ML-r2SCAN gives SnIrCaSc in F4̄3m, no. 216 an estimated change in the smallest direct energy gap per unit volumetric strain of -1.92 eV.
ML-r2SCAN+U+rVV10 gives CaBr₃ in P2/c, no. 13 an estimated change in the smallest direct energy gap per unit volumetric strain of 1.24 eV.
ML-r2SCAN gives Mo₃Er₂S₁₂ in Pbcn, no. 60 (remark: 4f levels left out) an estimated change in the smallest direct energy gap per unit volumetric strain of 0.74 eV.
ML-r2SCAN+rVV10 predicts that CaSiN2 in P212121 has an estimated change in the smallest direct energy gap per unit volumetric strain of -1.04 eV.
ML-r2SCAN+U+rVV10 gives CdSrAs₄F₂₄ in P2₁/m, no. 11 an estimated change in the smallest direct energy gap per unit volumetric strain of -0.22 eV.
ML-r2SCAN+rVV10 predicts that Tl4Ta2O11 in P-1 has an estimated change in the smallest direct energy gap per unit volumetric strain of -3.27 eV.
ML-r2SCAN gives Ba2LaSbO6 in C2/m an estimated change in the smallest direct energy gap per unit volumetric strain of -8.05 eV.
ML-r2SCAN predicts that Ga₆S₇ in P2₁/m, no. 11 has an estimated change in the smallest direct energy gap per unit volumetric strain of 3.53 eV.
ML-r2SCAN+rVV10 predicts that C₁₃H₁₁ClCrN₃ in Cmc2₁, no. 36 has an estimated change in the smallest direct energy gap per unit volumetric strain of 0.47 eV.
ML-r2SCAN+rVV10 gives Si₅H₆N₃Br in P1̄, no. 2 an estimated change in the smallest direct energy gap per unit volumetric strain of 1.36 eV.
ML-r2SCAN predicts that TaSr₇Si₂N₉ in P2₁/m, no. 11 has an estimated change in the smallest direct energy gap per unit volumetric strain of -2.56 eV.
ML-r2SCAN+rVV10 gives SnK₂Se₃ in C2/m, no. 12 an estimated change in the smallest direct energy gap per unit volumetric strain of -0.51 eV.
ML-r2SCAN predicts that MgRh2TiO6 in P-3m1 has an estimated change in the smallest direct energy gap per unit volumetric strain of -1.29 eV.
ML-r2SCAN gives Cs2Li2SiO4 in P-1 an estimated change in the smallest direct energy gap per unit volumetric strain of -6.43 eV.
ML-r2SCAN predicts that ordered BeGeAs₁.₅P₀.₅ in C2, no. 5 has an estimated change in the smallest direct energy gap per unit volumetric strain of 1.52 eV.
ML-r2SCAN+rVV10 predicts that KRb₂As₂Cl₉ in P321, no. 150 has an estimated change in the smallest direct energy gap per unit volumetric strain of 1.99 eV.
ML-r2SCAN gives HfGaScO₅ in Pm, no. 6 an estimated change in the smallest direct energy gap per unit volumetric strain of -5.72 eV.
ML-r2SCAN gives RbInP2O7 in P-1 an estimated change in the smallest direct energy gap per unit volumetric strain of -4.59 eV.
ML-r2SCAN predicts that Sc₃MgGeN₅ in P2/m, no. 10 has an estimated change in the smallest direct energy gap per unit volumetric strain of 0.75 eV.
ML-r2SCAN+rVV10 gives ordered Mg₀.₂₅Hg₀.₂₅Zn₀.₅Se in I4̄2m, no. 121 an estimated change in the smallest direct energy gap per unit volumetric strain of -3.16 eV.
ML-r2SCAN gives KC₃O₃ in C2/m, no. 12 an estimated change in the smallest direct energy gap per unit volumetric strain of 1.22 eV.
ML-r2SCAN gives NaGaO2 in P41212 an estimated change in the smallest direct energy gap per unit volumetric strain of -3.50 eV.
ML-r2SCAN predicts that AlPSe₂S₂ in P222, no. 16 has an estimated change in the smallest direct energy gap per unit volumetric strain of 0.53 eV.
ML-r2SCAN gives ZrBi₂MgO₆ in R3, no. 146 an estimated change in the smallest direct energy gap per unit volumetric strain of 1.39 eV.
ML-r2SCAN+rVV10 predicts that Cs2Ba5Sn2Te4S10 in Cmc21 has an estimated change in the smallest direct energy gap per unit volumetric strain of 0.52 eV.
ML-r2SCAN+rVV10 gives Sb₄Se₂O₃ in C2/c, no. 15 an estimated change in the smallest direct energy gap per unit volumetric strain of 2.61 eV.
ML-r2SCAN gives Al₄CaSi₂O₁₁ in Cc, no. 9 an estimated change in the smallest direct energy gap per unit volumetric strain of -8.23 eV.
ML-r2SCAN+rVV10 predicts that AgBTeSe in P6₃/m, no. 176 has an estimated change in the smallest direct energy gap per unit volumetric strain of 1.86 eV.
ML-r2SCAN gives CaVNiF6 in C2/c an estimated change in the smallest direct energy gap per unit volumetric strain of 0.31 eV.
ML-r2SCAN+rVV10 gives InGa2O7 in Pna21 an estimated change in the smallest direct energy gap per unit volumetric strain of -0.86 eV.
ML-r2SCAN+U gives SnCu₂Ti₄HfO₁₂ in Pm, no. 6 an estimated change in the smallest direct energy gap per unit volumetric strain of 0.55 eV.